Bi₂Te₃ [C2/m, no. 12], zirconium-for-bismuth substitution by ML-r2SCAN+rVV10 with HSE06 band edges (remark: further charges may be stable) -> E(+1/0) - E_VBM 0.54 eV
In₀.₇₅Al₀.₂₅As₀.₃₁₂₅P₀.₁₂₅Sb₀.₅₆₂₅/GaAs₀.₃₇₅Sb₀.₆₂₅, (110) orientation, at the in-plane lattice constant of MgSe₀.₁₈₇₅Te₀.₈₁₂₅ by ML-HSE06 with spin–orbit coupling (remark: this method failed a lab check) -> ΔEc (GaAs₀.₃₇₅Sb₀.₆₂₅ relative to In₀.₇₅Al₀.₂₅As₀.₃₁₂₅P₀.₁₂₅Sb₀.₅₆₂₅) -0.29 eV
a-SiO₂/a-HfO₂ interface with Pa–B oxide interlayer (cation ratio 75:25) by ML-r2SCAN (remark: a learned potential made the glass; this method failed a lab check; the HfO2 is largely crystalline) -> threshold voltage shift ΔVth -0.235 V
LiYTi2O6 [Pmc21] by ML-PBE0 -> clamped-ion dielectric permittivity ε(∞) 4.64
Sn-terminated Ti₂SnC(0001) covered by Ir(111) by ML-r2SCAN+rVV10 (remark: this method failed a lab check) -> interface separation energy 3.39 J/m²
amorphous hafnium aluminum oxynitride (Al/(Hf+Al) = 0.07, N/(N+O) = 0.45) by ML-r2SCAN+rVV10 (remark: a learned potential made the glass) -> mass density 9.74 g/cm^3
Hf₅Sn₃ on an AlGaSb₂(110) substrate by ML-r2SCAN -> specific interface energy γi 0.47 J/m²
(112̄0)-oriented La₂O₂S surface [P3̄m1, no. 164], from the bulk band edges by ML-r2SCAN -> valence band maximum below the vacuum level 4.82 eV
amorphous Mg39Si30Al25Ti6 oxynitride with 40% N by ML-r2SCAN (remark: a learned potential made the glass) -> predicted energy gap including band tails 2.62 eV
BaNiBi [P6₃/mmc, no. 194] by ML-r2SCAN+rVV10 -> E_f -0.48 eV per atom
GdFe₃O₆ [P2₁/c, no. 14] by ML-HSE06, on the structure from r2SCAN -> optical dielectric constant ε∞ calculated with HSE06 5.42
(100)-oriented C₁₂H₂₀N₂O surface [P2₁, no. 4], from the bulk band edges by ML-HSE06 -> valence band maximum below the vacuum level 5.46 eV
V3IF7 [P42/mmc] by ML-r2SCAN+U -> predicted VBM–CBM gap 0.00 eV
BaMoS₄ [P1̄, no. 2] by ML-r2SCAN+U -> E_f -1.21 eV per atom
amorphous Ge32As35Se20Te13 by an ML model of a learned potential -> mass density 4.80 g/cm^3
Y₈GeAu₃ [C222, no. 21] by ML-r2SCAN -> predicted VBM–CBM gap 0.00 eV
TiSe₂/1L phosphorene by ML-r2SCAN+rVV10 with HSE06 band edges (remark: this method failed a lab check) -> electron barrier height 1.27 eV
K₂Li₅La₂Ta₂PO₁₄ [P2₁2₁2₁, no. 19], zirconium-for-lanthanum substitution by ML-r2SCAN with HSE06 band edges (remark: further charges may be stable) -> E(+1/0) - E_VBM 4.86 eV
Rb5Ca3F11 [I4/mmm] by ML-HSE06 -> predicted VBM–CBM gap 8.17 eV
MnHf₂TaN₅ [Cmcm, no. 63] by ML-r2SCAN -> predicted VBM–CBM gap 0.07 eV
EuIr₄In₂Ge₄ [I4̄2m, no. 121] by ML-PBEsol+U (remark: without LO-TO splitting) -> highest Γ-point phonon frequency 295 cm^-1
Hf₃Zr₂Si₄ [P2₁/c, no. 14] by ML-r2SCAN -> K0 150 GPa
AuAl₂ on a GaN(101̄0) substrate by ML-r2SCAN with HSE06 band edges (remark: this method failed a lab check) -> electron barrier height 0.84 eV
(111)-oriented CrW₃ surface [Fm3̄m, no. 225] by ML-r2SCAN -> γ_surf 3.63 J/m²
BaPbTi₂O₆ [P4mm, no. 99] by ML-r2SCAN -> electronic contribution to the dielectric constant from r2SCAN 5.65
PdBi₂/1L GaS by ML-r2SCAN+rVV10 with HSE06 band edges (remark: this method failed a lab check) -> electron barrier height 0.38 eV
amorphous silicon scandium oxynitride (Sc/(Si+Sc) = 0.14, N/(N+O) = 0.14) by ML-r2SCAN (remark: a learned potential made the glass) -> predicted energy gap including band tails 3.62 eV
CoP2 [Pnnm], (110) surface by ML-r2SCAN -> electron work function 5.13 eV
Pm3̄m BaSnO₃(100) with a P3̄m1 CaO₂H₂(0001) overlayer by ML-r2SCAN+rVV10 with HSE06 band edges -> ΔEv (CaO₂H₂ relative to BaSnO₃) -1.16 eV
Mo₂GaZn₉ [P4/mmm, no. 123] by ML-r2SCAN -> unscreened plasma frequency 3.96 eV
Hf-terminated SrHfO₃(101) covered by Pd(001) by ML-r2SCAN+rVV10 (remark: this method failed a lab check) -> interface separation energy 1.60 J/m²
PbHfO₃/KTa₀.₅Sb₀.₅O₃, (001) orientation, at the in-plane lattice constant of BaTiO₃ by an ML model of a dielectric-dependent hybrid with spin–orbit coupling (remark: this method failed a lab check) -> ΔEc (KTa₀.₅Sb₀.₅O₃ relative to PbHfO₃) 0.63 eV